Estimates from a network trained on simulations

- orthorhombic Cd2HfS4 (Pbam, #55), native sulfur interstitial (S_i), in the growth limit that most favours this defect: ML-r2SCAN with HSE06 band edges (remark: further charges may be stable) energy of defect formation with the Fermi level at the gap centre 1.02 eV
- orthorhombic Ba3InSb3 (Cmce, #64), (001) facet, from the bulk band edges: ML-DFT-HSE06 ionization energy 3.36 eV